# Properties predicted by machine learning for real and hypothetical materials

Task: estimate the ML-r2SCAN meta-GGA result for Si0.63Sc0.25Al0.12OxNy glass (N/(N+O) = 0.19) (remark: a learned potential made the glass).
Answer: formation energy -2.7 eV/atom